Machine-learning estimates, not calculations

Within ML-estimated r²SCAN+rVV10, Sb2Te(0001) covered by Y2C(0001) is found to have an interfacial work of separation of 1.99 J m-2. Pnma Fe3C(010) on Fm-3m Pb(111) was studied in ML-estimated r²SCAN+rVV10, where its interfacial work of separation equals 2.14 J m-2. Within ML-estimated r²SCAN+rVV10, LaRu2(100) covered by Ru5Si3(110) is found to have an interfacial work of separation of 3.88 J m-2. Within ML-estimated r²SCAN+rVV10, Ni(001) bonded to PtCoO2(11−20) (remark: this method has passed no lab check, and failed one on pairs that react) is found to have an interfacial work of separation of 3.15 J m-2.